monoclinic Al4Zn12GaNi4P3 (C2/m) was studied in ML-r2SCAN, where its bulk modulus B_0 equals 104 GPa.
orthorhombic Cs2Mg22N7F25 (Amm2) was studied in ML-r²SCAN+rVV10, where its bulk modulus B_0 equals 83 GPa.